Surrogate-model predictions

ML-HSE06 gives the 1NN complex of Se substituting for Te with a single P atom replacing Te in ZnTe (space group F-43m) a pair binding energy for a Fermi level at the conduction band's bottom of 0.08 eV.
ML-HSE06 gives the 1NN complex of the Si_B substitutional defect with one Fe atom in place of a host B atom in cubic BAs (space group F-43m) a neutral binding energy of 2.31 eV.
ML-HSE06 predicts that the nearest-neighbour pair of the Be_Al substitutional defect and Lu at a site normally held by Al in w-AlN has a pair binding energy at total charge -1 of 0.17 eV.
ML-estimated HSE06 gives the nearest-neighbour pair of Al occupying one Si site and the Mn interstitial in silicon a neutral complex dissociation energy of 1.69 eV.
estimated HSE06 gives a complex of Y at a Hf site and substitutional Zn on the Zr sublattice in Hf0.5Zr0.5O2 in hafnia's polar orthorhombic form, with Hf and Zr in alternate (001) planes a binding energy (attraction positive) for Y_Hf(0) + Zn_Zr(0) → Y_Hf–Zn_Zr(0) of 0.94 eV.
ML-estimated HSE06 gives the N-on-O substitution with substitutional P on the Hf site as its nearest neighbour in monoclinic HfO2 (space group P21/c) a binding energy for N_O(+4) + P_Hf(+1) → N_O–P_Hf(+5) of 1.05 eV.
estimated HSE06 predicts that Mo substituting for Si and Sc on the Si sublattice side by side in 4H-SiC (space group P63mc) has a binding energy (positive if they attract) (between neutral defects) of 1.76 eV.
ML-estimated HSE06 gives a nearest-neighbor pair of Mn substituting for Y and C replacing an O atom in bixbyite Y2O3 a binding energy (positive if they attract) (Fermi level at mid-gap) of 2.93 eV.